crystal  space group  system  theory  remark  result
Ag1 Ba6 Ge6 O15 Sb1  Pc, No. 7  Ag interstitial (Ag_i), optimal growth conditions for forming the defect  ML-r2SCAN with HSE06 band edges  further charges may be stable  formation energy for E_F in the middle of the band gap 1.4 eV
amorphous Y0.7Hf0.3O1.65 on GaN  -  -  ML-r2SCAN with hybrid band edges  a learned potential made the glass; this method failed a lab check  electron barrier height 1.6 eV
Cr4 Hf8 Th1  I4/mmm, No. 139  -  ML-DFT-r2SCAN  -  predicted bandgap 0.0 eV
Pr1 Si3  I4/mmm, No. 139  neutral Pr-site vacancy (VPr), under praseodymium-rich conditions  ML-DFT-r2SCAN  -  formation energy E_f 3.3 eV
amorphous aluminum boron silicon oxynitride (B/(Al+B+Si) = 0.37, Si/(Al+B+Si) = 0.25, N/(N+O) = 0.05)  -  -  ML-r2SCAN+rVV10  a learned potential made the glass  energy of formation ΔE_f -2.8 eV/atom
(301)-oriented Au2 Sr3 surface  P4/mbm, No. 127  -  ML-DFT-r2SCAN  -  surface energy 0.5 J m-2
Os(0001) on BeO(10−10) (wurtzite structure)  -  -  ML-r2SCAN+rVV10  this method failed a lab check  reversible work per unit area to separate the interface into two free surfaces 0.9 J m-2
a-Si0.5Al0.4Sr0.1O1.7  -  -  ML-DFT-r2SCAN  a learned potential made the glass  predicted band gap including tail states 4.5 eV
Hg0.625Zn0.375S/MgSe0.75Te0.25 on Zn0.375Cd0.625Se(001)  -  -  ML-HSE06+SOC  this method failed a lab check  valence-band edge of the first layer above that of the second layer 0.2 eV
O7 Sn1 W2  P-1, No. 2  -  ML-DFT-r2SCAN  -  heat of formation -2.1 eV/atom
TaC(100) (Fm-3m)/BeS(110) (F-43m) Schottky contact  -  -  ML-r2SCAN+rVV10 with HSE06 band edges  this method failed a lab check  electron Schottky barrier 1.4 eV
CsRbReS4  P21/m  -  ML-r2SCAN+rVV10  -  predicted bandgap 0.0 eV
a-Al0.6Hf0.27Si0.13O1.7  -  -  ML-DFT-r2SCAN  a learned potential made the glass  static relative permittivity 10
Ag3 Al12 Au1 In4 Mg20  Fmm2, No. 42  -  ML-DFT-r2SCAN  -  bulk modulus K 58 GPa
(10-10)-oriented C3 Sn1 Zr4 surface  P6_3/mmc, No. 194  -  ML-r2SCAN+rVV10  -  surface energy 2.2 J m-2
CuAgSb4P4S16  P1  -  ML-DFT-HSE06  -  predicted bandgap 2.3 eV